Estimates from a network trained on simulations for known or invented materials (not simulated directly)

Crystal & Symmetry & Case & Method & Electron affinity χ [eV] \\
\hline
Y3La5O12 (111) surface & No. 24 & from the bulk band edges & ML-HSE06 & 0.85 \\
Al2SiO5 (001) surface & No. 58 & from the bulk band edges & ML-HSE06 & 1.98 \\